Machine-learning estimates, not calculations

Within estimated HSE06, N on Si's site next to interstitial Fe in diamond cubic Si (Fd-3m) (remark: shallow levels aren't counted) is found to have an E(+1/0) - E_VBM of 0.44 eV.